Estimates, from a fitted model

ML-estimated band gap [electron volts]
Pr6SeO12: 3.4
Ru0.92Ir0.08S2: 1.3
ordered AsIn0.75Al0.25: 0.9
Ga0.26In1.74Se3: 1.9
CeSbS2O: 1.0
K2ReF9: 3.5
MgHo2Mn2Ge4Se16: 1.6
CaPdSi2O6: 2.6
SnSe1.9O0.1: 1.2
Cu2WSeO7 (space group P21): 2.5
CaNa2GeSe4: 2.7
Ce1.2Pr2.8Se3O4: 1.6
GaAs0.85Bi0.15 (space group F-43m): 0.60
CsGdGeSe4: 2.4
PbTe0.83Se0.17: 0.24
CeMg3As3: 0.80